crystal, symmetry, case, functional, result
AgZn2AlSe4, I-42m, -, ML-r²SCAN, mean lattice thermal conductivity with one isotope of each element at 300 K by the Boltzmann equation in r2SCAN 3.24 W/(m K)
VN3S2Br2, P-1, -, ML-r2SCAN+rVV10, mean lattice thermal conductivity with one isotope of each element at 300 K by the Boltzmann equation in r2SCAN 1.73 W/(m K)
yttrium sesquitelluride, C2/m, -, ML-r2SCAN+rVV10, mean lattice thermal conductivity with one isotope of each element at 300 K by the Boltzmann equation in r2SCAN 2.91 W/(m K)
SrLaON, P4/mmm, absolute temperature 300 K, ML-r²SCAN, isotopically pure lattice thermal conductivity 4.1 W/(m K)
Y3Zr3As2NO6, Pna2_1, temperature: 300, ML-r²SCAN, mean lattice thermal conductivity with one isotope of each element at 300 K by the Boltzmann equation in r2SCAN 4.0 W/(m K)
Ca2MgBi4Mo2O15, Pmm2, absolute temperature 300 K, ML-r²SCAN, isotopically pure lattice thermal conductivity 1.44 W/(m K)
BeO, F-43m, -, ML-r²SCAN, mean lattice thermal conductivity with one isotope of each element at 300 K by the Boltzmann equation in r2SCAN 323 W/(m K)
YAlAg2S2O2, P-1, absolute temperature 300 K, ML-r²SCAN, isotopically pure lattice thermal conductivity 1.10 W/(m K)